Properties predicted by machine learning for known or invented materials (not first-principles results).

formula & space group & theory & absorption of a small sphere in water (700 to 1350 nm) [μm²/μm³] \\
\hline
TiCo4 & Imma & ML-r2SCAN & 3.9 \\
ScTa2Ni4Ge2Si2 & Immm & ML-r2SCAN & 4.6 \\
yttrium palladium platinum silicide Y₂PdPt₄Si₃ & P-4m2, #115 & ML-r2SCAN & 6.6 \\
ordered BaPt₂Sb₀.₅As₁.₅ & P-4m2, #115 & ML-r2SCAN & 7.6 \\
Sr-Ni-Ga-In compound Sr₂Ni₃GaIn₄ & P-4m2, #115 & ML-r2SCAN & 5.6 \\
Zr-Pd-Sn compound Zr₃Pd₄Sn₄ & Immm, #71 & ML-r2SCAN & 4.9 \\
Pt₂SnNiGa₄Ti₅ & P-6c2, #188 & ML-r2SCAN & 3.9 \\
Si₉Ag₆Mo₈S & Pmma, #51 & ML-r2SCAN & 4.5 \\